Machine-learning estimates, not calculations

crystal	method	remark	ideal work of separation [J m-2]
tetragonal RbN3(001)/B1 MgO(100) interface	ML-r²SCAN+rVV10	-	0.42
pyrite-type PdAs2(111)/cubic Laves phase MgCu2(111) interface	ML-r²SCAN+rVV10	-	2.64
cubic InP(110)/orthorhombic Rh2O3(100) interface	ML-r²SCAN+rVV10	-	1.54
hexagonal Ti(10-11)/NaCl-type TbAs(100) interface	ML-r²SCAN+rVV10	-	2.59
F-43m BeS(111)A on P63/mmc WSe2(0001)	ML-r²SCAN+rVV10	-	0.45
I4/mmm TiAl3(101) on Pmn21 Cu2ZnSiS4(010)	ML-r²SCAN+rVV10	this method failed a lab check: work of separation	1.5
orthorhombic NiSi(011)/tetragonal TaP(103) interface	ML-r²SCAN+rVV10	-	2.25
CoAl(110) on a NaCl(110) substrate	ML-r²SCAN+rVV10	this method failed a lab check: a work of adhesion's change between two substrates	0.47
rhombohedral Sb(0001)/hexagonal HfB2(10-11) interface	ML-r²SCAN+rVV10	-	1.16
α-Ti3SiC2(0001)/cubic GeTe(111) interface	ML-r²SCAN+rVV10	this method failed a lab check: work of separation	3.05
Cmc21 WP2(021) on R-3m BaGeF6(01-12)	ML-r²SCAN+rVV10	this method failed a lab check: work of separation	0.45
orthorhombic V6Si5(110)/TaN(11-20) (P-62m) interface	ML-r²SCAN+rVV10	-	3.07
TiN(001) on a Bi2O3(010) substrate	ML-r²SCAN+rVV10	this method failed a lab check: a work of adhesion's change between two substrates	0.85
orthorhombic Pd3S(111)/MAX-phase Ti2GaN(0001) interface	ML-r²SCAN+rVV10	-	4.71
tetragonal Sn(110)/orthorhombic ZnGeN2(100) interface	ML-r²SCAN+rVV10	this method failed a lab check: work of separation	1.54
Mg(0001) on Mo2N(001) (anti-anatase structure)	ML-r²SCAN+rVV10	this method has passed no lab check, and failed one on pairs that react	2.43
monoclinic Ti8Se3(001)/trigonal BeF2(10-11) interface	ML-r²SCAN+rVV10	this method failed a lab check: work of separation	1.13
P-62m TaN(11-20) on Fm-3m YSe(100)	ML-r²SCAN+rVV10	-	2.65
cubic ZrIr3(100)/cubic GaSb(100) interface	ML-r²SCAN+rVV10	this method failed a lab check: work of separation	3.3
cubic CaSe(100)/monoclinic Zn2V2O7(110) interface	ML-r²SCAN+rVV10	-	0.72
cubic CsPbF3(100)/monoclinic Ga2O3(100) interface	ML-r²SCAN+rVV10	-	0.47
I41md TaP(001) on P63mc ZnO(11-20)	ML-r²SCAN+rVV10	this method failed a lab check: work of separation	3
rhombohedral RbLuO2(10-14)/orthorhombic CaTiO3(100) interface	ML-r²SCAN+rVV10	-	0.88
cubic LuNiSb(100)/tetragonal Ca4As2O(001) interface	ML-r²SCAN+rVV10	-	1.77
monoclinic LuTaO4(010)/trigonal La2O3(0001) interface	ML-r²SCAN+rVV10	-	1.32
hexagonal close-packed Lu(0001)/cubic LiI(111) interface	ML-r²SCAN+rVV10	this method failed a lab check: work of separation	0.68
Fm-3m LaH2(111) on I4/mmm Ca4As2O(101)	ML-r²SCAN+rVV10	this method failed a lab check: work of separation	0.96
tetragonal Ba3In2O6(001)/defect chalcopyrite ZnIn2Se4(100) interface	ML-r²SCAN+rVV10	-	0.3
hexagonal Zr(10-10)/hexagonal NbB2(0001) interface	ML-r²SCAN+rVV10	-	7.3
cubic ScPt3(111)/NaCl-type LaBi(100) interface	ML-r²SCAN+rVV10	-	2.14
hexagonal YSi2(10-10)/cubic LaTe(100) interface	ML-r²SCAN+rVV10	-	1.29
orthorhombic Fe3C(010)/CrSi2-type NbGe2(10-10) interface	ML-r²SCAN+rVV10	-	3.66